MnPtGe (F-43m, no. 216) by ML-r²SCAN, quasi-harmonic to first order => average linear CTE at room temperature (r2SCAN) 10 10⁻⁶/K
a-Hf0.52Al0.23Ti0.15B0.1O1.835 by ML-r²SCAN+rVV10 (remark: a learned potential made the glass) => formation energy relative to the pure elements -3.5 eV per atom
Ca2MnAlPO8 (C2, no. 5) by ML-DFT (r2SCAN) => shear modulus 53 GPa
P-3m1 Sc2C(0001) on Cmcm InNO4(001) by ML-r²SCAN+rVV10 (remark: this method failed a lab check) => W_sep 5.5 J m⁻²